Properties predicted by machine learning for possibly hypothetical materials (not first-principles results).

With ML-r2SCAN, we obtain for crystalline NbW on amorphous Al2O3 with 2 O/nm² between them (remark: a learned potential made the glass) a work per unit area to separate the interface without relaxation of 2.44 J m⁻².

Calculations on zirconia with a crystalline MoSc overlayer, with 7 O/nm² at the interface with ML-r2SCAN (remark: a learned potential made the glass) yield a work per unit area to separate the interface without relaxation of 4.01 J m⁻².

Calculations on alumina with a Hf3Mn overlayer with ML-r2SCAN (remark: a learned potential made the glass) yield a work per unit area to separate the interface without relaxation of 3.69 J m⁻².

Calculations on alumina with a crystalline W3ScN4 overlayer with ML-r2SCAN (remark: a learned potential made the glass) yield a work per unit area to separate the interface without relaxation of 1.48 J m⁻².

Calculations on hafnium oxide with a ZrPt overlayer with ML-r2SCAN (remark: a learned potential made the glass) yield a work per unit area to separate the interface without relaxation of 3.28 J m⁻².

Calculations on zirconia with an AgMg overlayer with ML-r2SCAN (remark: a learned potential made the glass) yield a work per unit area to separate the interface without relaxation of 1.92 J m⁻².

Calculations on zirconia with a Tl3In overlayer with ML-r2SCAN (remark: a learned potential made the glass) yield a work per unit area to separate the interface without relaxation of 0.33 J m⁻².

Calculations on zirconia with a Cd3Ta overlayer with ML-r2SCAN (remark: a learned potential made the glass) yield a work per unit area to separate the interface without relaxation of 0.82 J m⁻².

Calculations on Ba3Zr on amorphous SiO2 with ML-r2SCAN (remark: a learned potential made the glass) yield a work per unit area to separate the interface without relaxation of 2.95 J m⁻².

Calculations on hafnium silicate with a crystalline Ti3ZrN4 overlayer with ML-r2SCAN (remark: a learned potential made the glass) yield a work per unit area to separate the interface without relaxation of 1.14 J m⁻².

With ML-r2SCAN, we obtain for zirconia with a Fe3Sb overlayer (remark: a learned potential made the glass) a work per unit area to separate the interface without relaxation of 0.30 J m⁻².

Calculations on CoNi on amorphous ZrO2 with 2 O/nm² between them with ML-r2SCAN (remark: a learned potential made the glass) yield a work per unit area to separate the interface without relaxation of 2.35 J m⁻².